* Ag₃PS₄ (Pmn2₁), Al interstitial, growth conditions giving the lowest defect formation energy: ML-r²SCAN with HSE06 band edges (remark: further charges may be stable) formation energy for EF in the middle of the band gap 3.46 eV
* AgAlYSe4 (P1), Y vacancy, in the growth that favours it most: ML-r²SCAN+rVV10 with HSE06 band edges (remark: further charges may be stable) formation energy for EF in the middle of the band gap 1.74 eV
* Er3Si3O10F (P-1), Si vacancy, in the growth that favours it most: ML-r²SCAN with HSE06 band edges (remark: further charges may be stable) formation energy for EF in the middle of the band gap 4.57 eV
* GaAl₂N₃ (I4̄m2), Al on the N site, growth conditions giving the lowest defect formation energy: ML-r²SCAN with HSE06 band edges (remark: further charges may be stable) formation energy for EF in the middle of the band gap 7.44 eV
* Ba10Ge3TeO15 (R-3m), interstitial Se: an ML model of the study of a defect (r²SCAN, against HSE06's band edges) (remark: further charges may be stable) mid-gap defect formation energy in the most favourable chemical-potential limit 2.56 eV
* Li₂MgSi (P4̄3m), Er-for-Li substitution, growth conditions giving the lowest defect formation energy: ML-r²SCAN with HSE06 band edges (remark: further charges may be stable) formation energy for EF in the middle of the band gap 1.69 eV
* SrHgO2 (R-3m), Li on Sr's site: an ML model of the study of a defect (r²SCAN, against HSE06's band edges, with one trapped carrier's self-interaction removed) (remark: further charges may be stable) mid-gap defect formation energy in the most favourable chemical-potential limit 1.77 eV
* In3AlAs4 (P-43m), interstitial In, in the growth that favours it most: ML-r²SCAN+rVV10 with HSE06 band edges (remark: further charges may be stable) formation energy for EF in the middle of the band gap 2.35 eV
* In₄As₃P (P4̄3m), Ni interstitial: an ML model of the study of a defect (r²SCAN+rVV10, against HSE06's band edges) (remark: further charges may be stable) mid-gap defect formation energy in the most favourable chemical-potential limit 1.80 eV
* Ba₃(AsO₄)₂ (R3̄m), N-for-O substitution, growth conditions giving the lowest defect formation energy: ML-r²SCAN with HSE06 band edges (remark: further charges may be stable) formation energy for EF in the middle of the band gap 2.75 eV
* Ag₂HgGe₃Te₂Se₂S₄ (R3m), Ni-for-Ge substitution: an ML model of the study of a defect (r²SCAN, against HSE06's band edges) (remark: further charges may be stable) mid-gap defect formation energy in the most favourable chemical-potential limit 1.05 eV
* Y₁₄Sc₂MoSe₇O₂₀ (R3), Se interstitial, growth conditions giving the lowest defect formation energy: ML-r²SCAN with HSE06 band edges (remark: further charges may be stable) formation energy for EF in the middle of the band gap 2.89 eV
* cubic perovskite SrSiO₃, Si interstitial, growth conditions giving the lowest defect formation energy: ML-r²SCAN with HSE06 band edges (remark: further charges may be stable) formation energy for EF in the middle of the band gap 5.03 eV
* SnS2 (P63mc), Fe on Sn's site: an ML model of the study of a defect (r²SCAN+rVV10, against HSE06's band edges) (remark: further charges may be stable) mid-gap defect formation energy in the most favourable chemical-potential limit 1.17 eV
* CuBSe₂ (P2₁/c), H interstitial: an ML model of the study of a defect (r²SCAN, against HSE06's band edges) (remark: further charges may be stable) mid-gap defect formation energy in the most favourable chemical-potential limit 0.90 eV
* HfS₃ (Cmcm), F-for-S substitution, growth conditions giving the lowest defect formation energy: ML-r²SCAN+rVV10 with HSE06 band edges (remark: further charges may be stable) formation energy for EF in the middle of the band gap 1.36 eV
* PbWO₃ (P4mm), vacant O site, growth conditions giving the lowest defect formation energy: ML-r²SCAN with HSE06 band edges (remark: further charges may be stable) formation energy for EF in the middle of the band gap 1.82 eV
* YNbO₄ (C2/c), S-for-O substitution, growth conditions giving the lowest defect formation energy: ML-r²SCAN with HSE06 band edges (remark: further charges may be stable) formation energy for EF in the middle of the band gap 2.01 eV
* BeTi16V7O40 (P21), La on Be's site, in the growth that favours it most: ML-r²SCAN with HSE06 band edges (remark: further charges may be stable) formation energy for EF in the middle of the band gap 1.95 eV
* HgMg₂Te₂S (Cmc2₁), vacant Hg site, growth conditions giving the lowest defect formation energy: ML-r²SCAN+rVV10 with HSE06 band edges (remark: further charges may be stable) formation energy for EF in the middle of the band gap 1.54 eV
* Mg₂GeSiN₄ (Pmn2₁), As interstitial: an ML model of the study of a defect (r²SCAN, against HSE06's band edges) (remark: further charges may be stable) mid-gap defect formation energy in the most favourable chemical-potential limit 6.96 eV
* CdTiO3 (R3c), interstitial H: an ML model of the study of a defect (r²SCAN, against HSE06's band edges) (remark: further charges may be stable) mid-gap defect formation energy in the most favourable chemical-potential limit 0.32 eV
* Bi₃ScO₆ (R3̄), Sc interstitial, growth conditions giving the lowest defect formation energy: ML-r²SCAN with HSE06 band edges (remark: further charges may be stable) formation energy for EF in the middle of the band gap 2.47 eV